{"compound": "tetragonal Sc5In", "space_group": "P4/mmm, #123", "method": "ML-DFT (r2SCAN)", "maximum Drude plasma frequency [eV]": 3.02}
{"compound": "orthorhombic Nb3SeSi2", "space_group": "Fmm2, #42", "method": "ML-DFT (r2SCAN)", "maximum Drude plasma frequency [eV]": 3.84}
{"compound": "hexagonal ScCuSe", "space_group": "P-62m, #189", "method": "ML-DFT (r2SCAN)", "maximum Drude plasma frequency [eV]": 2.43}
{"compound": "Sr2MgMnGa3Au8", "space_group": "P4mm", "method": "ML-DFT (r2SCAN)", "maximum Drude plasma frequency [eV]": 5.34}
{"compound": "tetragonal Fe2RuGa", "space_group": "P4/mmm, #123", "method": "ML-DFT (r2SCAN)", "maximum Drude plasma frequency [eV]": 4.87}
{"compound": "tetragonal BaSr3Mg9In3Bi6", "space_group": "I4/m, #87", "method": "ML-DFT (r2SCAN)", "maximum Drude plasma frequency [eV]": 2.81}
{"compound": "orthorhombic MnIn3", "space_group": "Pmmn, #59", "method": "ML-DFT (r2SCAN)", "maximum Drude plasma frequency [eV]": 5.23}
{"compound": "rhombohedral La3Rh8In", "space_group": "R3m, #160", "method": "ML-DFT (r2SCAN)", "maximum Drude plasma frequency [eV]": 3.19}
{"compound": "BaCaYMg6In12", "space_group": "P4/mmm", "method": "ML-DFT (r2SCAN)", "maximum Drude plasma frequency [eV]": 5.72}
{"compound": "Sc2HfRh9", "space_group": "P4/mmm", "method": "ML-DFT (r2SCAN)", "maximum Drude plasma frequency [eV]": 5.47}
{"compound": "rhombohedral Yb3Al4", "space_group": "R-3, #148", "method": "ML-DFT (r2SCAN)", "maximum Drude plasma frequency [eV]": 2.42}
{"compound": "rhombohedral Ca5PdP4", "space_group": "R-3m, #166", "method": "ML-DFT (r2SCAN)", "maximum Drude plasma frequency [eV]": 2.38}
{"compound": "trigonal ScTi3FeB10", "space_group": "P-3, #147", "method": "ML-DFT (r2SCAN)", "maximum Drude plasma frequency [eV]": 2.90}
{"compound": "Co2FeSb", "space_group": "Pmmn", "method": "ML-DFT (r2SCAN)", "maximum Drude plasma frequency [eV]": 4.82}
{"compound": "orthorhombic Ba4Hg3Bi6As3", "space_group": "Cmc21, #36", "method": "ML-r2SCAN+rVV10", "maximum Drude plasma frequency [eV]": 2.94}
{"compound": "trigonal RuAu3P3", "space_group": "P-31m, #162", "method": "ML-r2SCAN+rVV10", "maximum Drude plasma frequency [eV]": 4.66}
{"compound": "orthorhombic Pr16Zn4Cu7Ni2", "space_group": "C2221, #20", "method": "ML-DFT (r2SCAN)", "maximum Drude plasma frequency [eV]": 2.00}
{"compound": "FeRu3Ga2", "space_group": "P-6", "method": "ML-DFT (r2SCAN)", "maximum Drude plasma frequency [eV]": 4.12}
{"compound": "Ca2La6Si3Ni2Pt3", "space_group": "R-3m", "method": "ML-DFT (r2SCAN)", "maximum Drude plasma frequency [eV]": 2.37}
{"compound": "LiMg4Pd4GeSb3", "space_group": "Pmm2", "method": "ML-r2SCAN+rVV10", "maximum Drude plasma frequency [eV]": 4.99}
{"compound": "Ca2Hf3Al5", "space_group": "Ibam", "method": "ML-DFT (r2SCAN)", "maximum Drude plasma frequency [eV]": 2.54}
{"compound": "orthorhombic MgCu6Ge2", "space_group": "Cmce, #64", "method": "ML-DFT (r2SCAN)", "maximum Drude plasma frequency [eV]": 6.04}
{"compound": "hexagonal Y3Ru3Ga2Si", "space_group": "P-62m, #189", "method": "ML-DFT (r2SCAN)", "maximum Drude plasma frequency [eV]": 3.98}
{"compound": "orthorhombic Ca2Rh4Ga3", "space_group": "Cmce, #64", "method": "ML-DFT (r2SCAN)", "maximum Drude plasma frequency [eV]": 3.22}